Surrogate-model predictions for materials that may not exist:

Calculations on CuP2Ca4F20 (space group I-4) with ML-r2SCAN+rVV10 yield a vibrational free energy at 1000 K of -248 meV per atom.

Calculations on Mg7CuSn8Sb9As4P3 (space group P3m1) with ML-r2SCAN meta-GGA yield a vibrational free energy at 1000 K of -440 meV per atom.

Calculations on SiSeO (space group P4_2/m) with ML-r2SCAN meta-GGA yield a vibrational free energy at 1000 K of -257 meV per atom.

With ML-r2SCAN meta-GGA, we obtain for Sr2ZnIr2O7 (space group P-42_1m) a vibrational free energy at 1000 K of -271 meV per atom.

With ML-r2SCAN meta-GGA, we obtain for Mg4Mo6O15 (space group Fmm2) a vibrational free energy at 1000 K of -176 meV per atom.

Calculations on MgF2 (space group P-3m1) with ML-r2SCAN+rVV10 yield a vibrational free energy at 1000 K of -218 meV per atom.

Calculations on CuTa2F12 (space group P-1) with ML-r2SCAN+rVV10 yield a vibrational free energy at 1000 K of -291 meV per atom.

Calculations on BaNd2O4 (space group Pnma) with ML-r2SCAN meta-GGA yield a vibrational free energy at 1000 K of -318 meV per atom.

With ML-r2SCAN meta-GGA, we obtain for Tm2MoO6 (space group C2/c) a vibrational free energy at 1000 K of -229 meV per atom.

Calculations on C8H10N4O4 (space group P-1) with ML-r2SCAN+rVV10 yield a vibrational free energy at 1000 K of 43 meV per atom.

Calculations on C3H6SrO7P (space group P-1) with ML-r2SCAN+rVV10 yield a vibrational free energy at 1000 K of -19 meV per atom.

Calculations on Sc5O2N3 (space group C2/m) with ML-r2SCAN meta-GGA yield a vibrational free energy at 1000 K of -178 meV per atom.